Machine-learning estimates for materials that may not exist.

With ML-HSE06 + SOC, we obtain for CdTe/In0.4375Ga0.5625Sb on GaSb(110) (remark: this method failed a lab check) a valence band discontinuity ΔEv (positive if higher in the first layer) of -0.65 eV. With ML-HSE06 + SOC, we obtain for In0.125Ga0.875As/AlAs on InP(001) (remark: this method failed a lab check) a valence band discontinuity ΔEv (positive if higher in the first layer) of 0.54 eV. With ML-HSE06 + SOC, we obtain for In0.8125Ga0.1875As/InP0.6875Sb0.3125 on InP(001) (remark: this method failed a lab check) a valence band discontinuity ΔEv (positive if higher in the first layer) of -0.22 eV. With ML-HSE06 + SOC, we obtain for In0.1875Al0.625Ga0.1875As/InP on AlP0.625Sb0.375(110) (remark: this method failed a lab check) a valence band discontinuity ΔEv (positive if higher in the first layer) of 0.00 eV. With ML-HSE06 + SOC, we obtain for the InP/Al0.8125Ga0.1875As0.1875Sb0.8125 heterojunction on a (001) GaSb substrate (remark: this method failed a lab check) a valence band discontinuity ΔEv (positive if higher in the first layer) of -0.44 eV. With ML-HSE06 + SOC, we obtain for the GaAs/AlSb heterojunction on a (001) GaAs0.625Sb0.375 substrate (remark: this method failed a lab check) a valence band discontinuity ΔEv (positive if higher in the first layer) of -0.38 eV. With ML-HSE06 + SOC, we obtain for the ZnxCd1−xSe (x = 0.3125)/InAs1−xPx (x = 0.625) heterojunction on a (001) GaSb substrate (remark: this method failed a lab check) a valence band discontinuity ΔEv (positive if higher in the first layer) of -0.55 eV. Calculations on Hg0.5625Zn0.4375S/GaP on ZnSe(001) with ML-HSE06 + SOC (remark: this method failed a lab check) yield a valence band discontinuity ΔEv (positive if higher in the first layer) of -0.60 eV. With ML-HSE06 + SOC, we obtain for the GaSb/In0.1875Al0.8125As0.375Sb0.625 heterojunction on a (110) GaSb substrate (remark: this method failed a lab check) a valence band discontinuity ΔEv (positive if higher in the first layer) of 0.53 eV. With ML-HSE06 + SOC, we obtain for the InxAl1−xP (x = 0.875)/In0.4375Al0.5625As0.75Sb0.25 heterojunction on a (001) GaSb substrate (remark: this method failed a lab check) a valence band discontinuity ΔEv (positive if higher in the first layer) of -0.30 eV. With ML-HSE06 + SOC, we obtain for the InxGa1−xAs (x = 0.8125)/InxGa1−xP (x = 0.8125) heterojunction on a (001) In0.75Al0.25As substrate (remark: this method failed a lab check) a valence band discontinuity ΔEv (positive if higher in the first layer) of 0.29 eV. With ML-HSE06 + SOC, we obtain for the ZnxCd1−xSe (x = 0.5)/Al0.1875Ga0.8125As0.625Sb0.375 heterojunction on a (001) InP substrate (remark: this method failed a lab check) a valence band discontinuity ΔEv (positive if higher in the first layer) of -1.16 eV. Calculations on the In0.1875Ga0.8125As0.9375P0.0625/GaSb heterojunction on a (110) GaAs0.25P0.75 substrate with ML-HSE06 + SOC (remark: this method failed a lab check) yield a valence band discontinuity ΔEv (positive if higher in the first layer) of -1.09 eV. With ML-HSE06 + SOC, we obtain for the InAs1−xPx (x = 0.25)/In0.3125Al0.375Ga0.3125As0.6875Sb0.3125 heterojunction on a (001) InP substrate (remark: this method failed a lab check) a valence band discontinuity ΔEv (positive if higher in the first layer) of -0.17 eV. With ML-HSE06 + SOC, we obtain for the Si0.3125Ge0.625Sn0.0625/Sn1−xGex (x = 0.59375) heterojunction on a (001) ZnS0.5Se0.5 substrate (remark: this method failed a lab check) a valence band discontinuity ΔEv (positive if higher in the first layer) of -0.44 eV. Calculations on the In0.4375Ga0.5625As0.0625P0.9375/In0.375Al0.4375Ga0.1875P heterojunction on a (110) GaAs substrate with ML-HSE06 + SOC (remark: this method failed a lab check) yield a valence band discontinuity ΔEv (positive if higher in the first layer) of 0.27 eV. With ML-HSE06 + SOC, we obtain for the InxGa1−xAs (x = 0.125)/GaP heterojunction on a (110) Ge substrate (remark: this method failed a lab check) a valence band discontinuity ΔEv (positive if higher in the first layer) of 0.41 eV. Calculations on GaSb/In0.75Al0.25As on GaSb(110) with ML-HSE06 + SOC (remark: this method failed a lab check) yield a valence band discontinuity ΔEv (positive if higher in the first layer) of 0.67 eV. Calculations on the GaN/CdxZn1−xO (x = 0.1875) heterojunction on a (10−10) ZnO substrate with ML-HSE06 + SOC (remark: this method failed a lab check) yield a valence band discontinuity ΔEv (positive if higher in the first layer) of -0.08 eV. Calculations on the In0.1875Al0.8125P0.8125Sb0.1875/MgS1−xSex (x = 0.5625) heterojunction on a (110) Si0.75Ge0.25 substrate with ML-HSE06 + SOC (remark: this method failed a lab check) yield a valence band discontinuity ΔEv (positive if higher in the first layer) of 1.84 eV. Calculations on the AlxGa1−xN (x = 0.875)/InxGa1−xN (x = 0.25) heterojunction on a (0001) GaN substrate with ML-HSE06 + SOC (remark: this method failed a lab check) yield a valence band discontinuity ΔEv (positive if higher in the first layer) of -0.77 eV. With ML-HSE06 + SOC, we obtain for the ZnS1−xTex (x = 0.6875)/Ge heterojunction on a (001) GaAs substrate (remark: this method failed a lab check) a valence band discontinuity ΔEv (positive if higher in the first layer) of -0.65 eV. With ML-HSE06 + SOC, we obtain for AlAs0.4375Sb0.5625/In0.5Al0.5As0.5625Sb0.4375 on GaSb(001) (remark: this method failed a lab check) a valence band discontinuity ΔEv (positive if higher in the first layer) of -0.05 eV. Calculations on the InxGa1−xAs (x = 0.125)/In0.375Al0.3125Ga0.3125As heterojunction on a (001) GaAs substrate with ML-HSE06 + SOC (remark: this method failed a lab check) yield a valence band discontinuity ΔEv (positive if higher in the first layer) of 0.08 eV. Calculations on the MgS1−xSex (x = 0.125)/Si0.6875Ge0.28125Sn0.03125 heterojunction on a (110) Si0.5Ge0.5 substrate with ML-HSE06 + SOC (remark: this method failed a lab check) yield a valence band discontinuity ΔEv (positive if higher in the first layer) of -2.26 eV. Calculations on the In0.125Ga0.875As0.9375P0.0625/Al0.6875Ga0.3125As0.6875P0.3125 heterojunction on a (001) In0.25Al0.75As substrate with ML-HSE06 + SOC (remark: this method failed a lab check) yield a valence band discontinuity ΔEv (positive if higher in the first layer) of 0.41 eV. Calculations on the In0.5625Ga0.4375As0.875P0.125/GaAs1−xSbx (x = 0.5625) heterojunction on a (001) InP substrate with ML-HSE06 + SOC (remark: this method failed a lab check) yield a valence band discontinuity ΔEv (positive if higher in the first layer) of -0.47 eV. Calculations on In0.5Al0.1875Ga0.3125As/InAs0.3125P0.6875 on AlAs0.5625Sb0.4375(001) with ML-HSE06 + SOC (remark: this method failed a lab check) yield a valence band discontinuity ΔEv (positive if higher in the first layer) of 0.14 eV. Calculations on the AlxGa1−xAs (x = 0.6875)/AlxGa1−xP (x = 0.9375) heterojunction on a (001) GaAs substrate with ML-HSE06 + SOC (remark: this method failed a lab check) yield a valence band discontinuity ΔEv (positive if higher in the first layer) of 0.49 eV. Calculations on Si0.0625Ge0.9375/Si0.5625Ge0.4375 on Si0.5Ge0.5(001) with ML-HSE06 + SOC (remark: this method failed a lab check) yield a valence band discontinuity ΔEv (positive if higher in the first layer) of 0.50 eV. Calculations on In0.875Ga0.125P/GaSb on GaSb(001) with ML-HSE06 + SOC (remark: this method failed a lab check) yield a valence band discontinuity ΔEv (positive if higher in the first layer) of -0.74 eV. With ML-HSE06 + SOC, we obtain for the AlxGa1−xSb (x = 0.625)/CdS1−xTex (x = 0.375) heterojunction on a (001) Al0.25Ga0.75Sb substrate (remark: this method failed a lab check) a valence band discontinuity ΔEv (positive if higher in the first layer) of 0.94 eV.